Approximate values from a learned model for possibly hypothetical materials (not calculations):

Q: What does ML-r2SCAN give for In$_3$Pt$_2$ in #194?
A: The Poisson ratio is 0.353.

Task: estimate the ML-r2SCAN result for AlMg$_{14}$Si in #216.
Answer: Poisson ratio 0.293

Task: estimate the ML-r2SCAN result for Ga$_{12}$Rh$_6$Sr in #166.
Answer: Poisson ratio 0.332

Q: What does ML-r2SCAN give for Co$_2$V in #63?
A: The Poisson ratio is 0.285.

Task: estimate the ML-r2SCAN result for Sn$_3$Co$_{10}$Al$_2$Y in #44.
Answer: Poisson ratio 0.317

Q: What does ML-r2SCAN give for MnPd6Al in P4/mmm?
A: The Poisson ratio is 0.366.

Task: estimate the ML-r2SCAN result for Li$_3$CuPt$_4$Y$_2$ in #8.
Answer: Poisson ratio 0.346

Task: estimate the ML-r2SCAN result for Sc9Nb2 in Cmc21.
Answer: Poisson ratio 0.299

Task: estimate the ML-r2SCAN result for PdCu$_2$SiSe$_4$ in #121.
Answer: Poisson ratio 0.399

Task: estimate the ML-r2SCAN+rVV10 result for CdCl2 in R-3m.
Answer: Poisson ratio 0.290

Task: estimate the ML-r2SCAN result for ScNiCrIn in Pmmm.
Answer: Poisson ratio 0.270

Task: estimate the ML-r2SCAN result for Hf3PS in Cmcm.
Answer: Poisson ratio 0.292

Task: estimate the ML-r2SCAN result for Mg3CuSn in Pmma.
Answer: Poisson ratio 0.319

Q: What does ML-r2SCAN+rVV10 give for Zn$_2$Mn$_4$Hf$_{12}$N$_{19}$ in #143?
A: The Poisson ratio is 0.274.

Q: What does ML-r2SCAN give for Rb3Sc28Mo7O8 in C2/c?
A: The Poisson ratio is 0.267.

Q: What does ML-r2SCAN give for Zn$_6$CuIn in #123?
A: The Poisson ratio is 0.390.

Q: What does ML-r2SCAN give for PbTi$_4$N$_6$O$_{24}$ in #148?
A: The Poisson ratio is 0.220.

Task: estimate the ML-r2SCAN+U result for VCaO$_3$ in #2.
Answer: Poisson ratio 0.298

Q: What does ML-r2SCAN+rVV10 give for Y2TiSb2 in I-43m?
A: The Poisson ratio is 0.255.

Task: estimate the ML-r2SCAN result for V$_4$Ca$_3$O$_{13}$ in #152.
Answer: Poisson ratio 0.342

Q: What does ML-r2SCAN give for V6NiP4Pd in C2/m?
A: The Poisson ratio is 0.261.

Q: What does ML-r2SCAN give for Pt$_3$As in #62?
A: The Poisson ratio is 0.425.

Task: estimate the ML-r2SCAN result for Hf2MoB2 in P4/mbm.
Answer: Poisson ratio 0.213

Q: What does ML-r2SCAN give for Ac$_4$LaSi$_3$NiSn$_2$ in #38?
A: The Poisson ratio is 0.272.

Task: estimate the ML-r2SCAN result for MnO2Cl in Cc.
Answer: Poisson ratio 0.213

Task: estimate the ML-r2SCAN+U result for Mg$_3$Na$_2$F$_8$ in #12.
Answer: Poisson ratio 0.300

Task: estimate the ML-r2SCAN+rVV10 result for Zn$_2$B$_2$Se$_3$S$_2$ in #164.
Answer: Poisson ratio 0.268

Task: estimate the ML-r2SCAN result for TaU2Ge2 in P4/mbm.
Answer: Poisson ratio 0.254

Q: What does ML-r2SCAN+rVV10 give for Pa$_3$Sc$_2$YSe$_{12}$ in #11?
A: The Poisson ratio is 0.283.

Q: What does ML-r2SCAN give for MnRu4Ga2Ge in R-3m?
A: The Poisson ratio is 0.291.

Q: What does ML-r2SCAN give for Dy$_3$Hf$_3$MgN$_8$ in #166?
A: The Poisson ratio is 0.234.

Task: estimate the ML-r2SCAN result for Y2PtAuCu4 in Amm2.
Answer: Poisson ratio 0.363